# Surrogate-model predictions for materials that may not exist (not simulated directly)

When amorphous Ta66Ti34 oxide is calculated with ML-r²SCAN+rVV10 (remark: a learned potential made the glass), the density (d) is 6.57 g/cm³.